Machine-learning estimates for materials that may not exist (not simulated directly):

ML-HSE06 predicts that ZnAl₂TeSe₃ (P1) has an estimated band gap of 2.89 eV.
ML-HSE06 gives Na3Cr2NpSe6 (P-1) an estimated band gap of 1.30 eV.
ML-HSE06 gives Mg₃ZrO₅ (Pca2₁) an estimated band gap of 5.07 eV.
ML-DD-RSH-CAM with r2SCAN's spin-orbit coupling predicts that MgZn₂Ge₃Te₃As₈ (R3̄) has an estimated band gap of 1.14 eV.
ML-HSE06 gives In₂UO₆ (P321) an estimated band gap of 3.69 eV.
ML-HSE06 gives TiH7C14Cl2O7 (Fdd2) an estimated band gap of 2.56 eV.
ML-HSE06 predicts that ZnInGaON₂ (Cc) has an estimated band gap of 1.65 eV.
an ML model of an optimally tuned hybrid with spin-orbit coupling predicts that Th₂O₅ (P2₁) has an estimated band gap of 5.44 eV.
ML-HSE06 predicts that Sb₂TeS₂ (Pnma) has an estimated band gap of 0.84 eV.
an ML model of an optimally tuned hybrid with spin-orbit coupling gives SrZnO₂ (P3₁21) an estimated band gap of 4.91 eV.
ML-HSE06 gives NaCeMnSbO6 (R3m) an estimated band gap of 1.87 eV.
ML-G0W0 with spin-orbit coupling predicts that Al4SbSiTe3 (C2/m) has an estimated band gap of 1.70 eV.
ML-HSE06 predicts that Sr₃TaAl₂GaGe₂O₁₄ (Fdd2) has an estimated band gap of 5.52 eV.
ML-HSE06 gives CsK4CuSb2 (R-3m) an estimated band gap of 1.64 eV.
ML-GW (G0W0@r2SCAN) gives BaAl₂Te₄ (I4̄) an estimated band gap of 3.25 eV.
ML-HSE06 gives HF (I4mm) an estimated band gap of 10.34 eV.